Estimates, from a fitted model

Columns: ML-estimated room-temperature resistivity [μΩ cm]; ML-estimated bulk modulus K [GPa]; ML-estimated atomic volume [Å³]; ML-estimated enthalpy of formation [eV/atom]
NaAs$_{2}$Ru$_{2}$ | 85, 70, 17.68, -0.42
Ni$_{2}$I | 63, 53, 18.69, -0.15
Ba$_{0.99}$Sr$_{0.01}$Ni$_{2}$As$_{2}$ | 65, 64, 20.1, -0.72
Eu$_{2}$Cd$_{3}$Pt$_{9}$As$_{7}$ | 70, 124, 18.57, -0.62
SnAuIn | 17.4, 75, 23.3, -0.21
CeIn$_{2}$ | 135, 60, 27.6, -0.57
BaNi | 92, 29.2, 28.6, -0.05
ordered Ta$_{0.5}$Nb$_{0.5}$Zr$_{0.5}$Ti$_{0.5}$C$_{2}$ | 54, 269, 11.32, -0.92
Ca$_{3}$InMn | 113, 33.9, 30.5, -0.27
Cr$_{3}$N$_{2}$ | 99, 267, 9.32, -0.52
MnAs$_{2}$ | 168, 68, 17.56, -0.27
HoMn$_{12}$ | 118, 117, 13.59, -0.06
orthorhombic Tb$_{2}$Rh$_{3}$Ge$_{5}$ (Ibam) | 149, 130, 17.57, -0.84
GeNi$_{2}$ | 38.1, 178, 11.61, -0.31
Sr$_{3}$LiC | 107, 20.5, 35.5, -0.01
Ce4Ni13C4 | 84, 144, 12.95, -0.41
Zr$_{2}$Al$_{0.2}$Zn$_{0.8}$C | 75, 129, 16.62, -0.72
Zn2Ni2DyC | 41.9, 128, 13.84, -0.41
tetragonal Yb$_{2}$Pd$_{2}$Pb (P4$_{2}$/mnm) | 27.2, 77, 22.2, -0.81
Al$_{2}$Mo$_{2}$C | 89, 174, 13.43, -0.29
YSb$_{3}$Ag$_{6}$ | 70, 73, 21.0, -0.25
Sr$_{3}$Ta$_{2}$TiO$_{9}$ | 111, 157, 12.81, -3.30
Gd$_{3}$In$_{1.9}$Pb$_{0.1}$ | 232, 52, 28.7, -0.57
Sm(FeN)2 | 178, 139, 12.19, -0.85
CeGe4Ir9 | 194, 236, 15.42, -0.41
ScCo$_{6}$In$_{6}$ | 54, 122, 16.37, -0.16
CaY$_{2}$Co$_{2}$Ag$_{2}$Ge$_{4}$ | 40.2, 92, 18.61, -0.57
Ni$_{0.3125}$Co$_{0.9375}$Ge | 62, 169, 12.78, -0.23
Sr$_{3}$Si$_{5}$ | 81, 52, 24.5, -0.44
FeMo$_{8}$ | 38.6, 262, 15.15, 0.02
NdPd2Ge2 | 41.1, 114, 18.55, -0.86
AuCrAl | 86, 120, 15.70, -0.26